amorphous P15Ge19Te66 was studied in ML-r2SCAN+rVV10 (remark: a learned potential made the glass), where its Young modulus equals 21.5 GPa. a-Se0.47Te0.28Al0.25 was studied in ML-r2SCAN+rVV10 (remark: a learned potential made the glass), where its Young modulus equals 23.7 GPa. amorphous Co52Fe33Zr15 was studied in ML-r2SCAN (remark: a learned potential made the glass; the modulus is about 15% above a fully relaxed glass's), where its Young modulus equals 139 GPa. amorphous Nb59Al41 oxide was studied in ML-r2SCAN+rVV10 (remark: a learned potential made the glass), where its Young modulus equals 91 GPa. amorphous silicon aluminum boron oxynitride (Si0.61Al0.24B0.15O1.268N0.358) was studied in ML-r2SCAN+rVV10 (remark: a learned potential made the glass), where its Young modulus equals 102 GPa. Within ML-r2SCAN+rVV10, a-Se0.62Sb0.28As0.1 (remark: a learned potential made the glass) is found to have a Young modulus of 18.2 GPa. Within ML-r2SCAN+rVV10, a-Se0.45Te0.43Sn0.12 (remark: a learned potential made the glass) is found to have a Young modulus of 17.6 GPa. amorphous Sn70Si21As9 oxide was studied in ML-r2SCAN+rVV10 (remark: a learned potential made the glass), where its Young modulus equals 98 GPa. Within ML-r2SCAN+rVV10, amorphous Zr43Si23La19Ba15 oxide (remark: a learned potential made the glass) is found to have a Young modulus of 85 GPa. amorphous zirconium aluminum zinc oxynitride (Zr0.57Al0.27Zn0.16O1.283N0.282) was studied in ML-r2SCAN+rVV10 (remark: a learned potential made the glass), where its Young modulus equals 139 GPa. Y0.63Si0.21Sb0.16 metallic glass was studied in ML-r2SCAN+rVV10 (remark: a learned potential made the glass), where its Young modulus equals 66 GPa. a-Si0.43La0.29Zr0.28Ox was studied in ML-r2SCAN+rVV10 (remark: a learned potential made the glass), where its Young modulus equals 86 GPa. amorphous tantalum-tellurium (25 at.% Ta and 75 at.% Te) was studied in ML-r2SCAN+rVV10 (remark: a learned potential made the glass), where its Young modulus equals 26.8 GPa. Within ML-r2SCAN+rVV10, a-Ti0.62Hf0.26In0.12Ox (remark: a learned potential made the glass) is found to have a Young modulus of 129 GPa. Within ML-r2SCAN+rVV10, a-Si0.67Sb0.18Zr0.08As0.07 (remark: a learned potential made the glass) is found to have a Young modulus of 76 GPa. a-La0.5Ti0.31Lu0.19Ox was studied in ML-r2SCAN+rVV10 (remark: a learned potential made the glass), where its Young modulus equals 94 GPa. a-Te0.56Se0.23Ge0.21 was studied in ML-r2SCAN+rVV10 (remark: a learned potential made the glass), where its Young modulus equals 17.8 GPa. amorphous Fe64P24Ni12 was studied in ML-r2SCAN (remark: a learned potential made the glass; the modulus is about 15% above a fully relaxed glass's), where its Young modulus equals 145 GPa. a-Ta0.83Sc0.17Ox was studied in ML-r2SCAN+rVV10 (remark: a learned potential made the glass), where its Young modulus equals 96 GPa. a-Zr0.45Al0.45Sc0.1Ox was studied in ML-r2SCAN+rVV10 (remark: a learned potential made the glass), where its Young modulus equals 144 GPa. amorphous Fe40Mg20Co29Ga11 was studied in ML-r2SCAN (remark: a learned potential made the glass; the modulus is about 15% above a fully relaxed glass's), where its Young modulus equals 106 GPa. Within ML-r2SCAN+rVV10, amorphous N73Al15Y12 oxide (remark: a learned potential made the glass) is found to have a Young modulus of 46.4 GPa. Within ML-r2SCAN+rVV10, amorphous germanium silicon barium oxynitride (Ge0.51Si0.3Ba0.19O0.777N0.689) (remark: a learned potential made the glass) is found to have a Young modulus of 86 GPa. a-Te0.34Si0.32Sb0.25Se0.09 was studied in ML-r2SCAN+rVV10 (remark: a learned potential made the glass), where its Young modulus equals 25.6 GPa.